Estimates for ideal, clean interfaces

1. LuIr2(110) deposited on CsAuCl3(112): estimated r²SCAN+rVV10 (remark: this method failed a lab check: work of separation) work of separation 2.56 J/m2
2. TiO(201) deposited on ZnSe(110): estimated r²SCAN+rVV10 (remark: this method failed a lab check: work of separation) work of separation 1.41 J/m2
3. ThTe(111) deposited on ilmenite-type CaSnO3(0001): estimated r²SCAN+rVV10 (remark: this method failed a lab check: work of separation) work of separation 1.96 J/m2
4. RuO2(110) deposited on ZnAl2S4(100): estimated r²SCAN+rVV10 (remark: this method failed a lab check: work of separation) work of separation 1.56 J/m2
5. MgAl2C2(0001) deposited on InGaO3(10-10): estimated r²SCAN+rVV10 work of separation 2.05 J/m2
6. Pt5Se4(001) deposited on CaWO4(112): estimated r²SCAN+rVV10 (remark: this method failed a lab check: work of separation) work of separation 0.46 J/m2
7. Ir(111)/Ni2Si(100) (Co2Si structure): estimated r²SCAN+rVV10 (remark: this method has passed no lab check, and failed one on pairs that react) work of separation 4.24 J/m2
8. Ti3InN(100) deposited on LiH(100): estimated r²SCAN+rVV10 (remark: this method failed a lab check: work of separation) work of separation 1.83 J/m2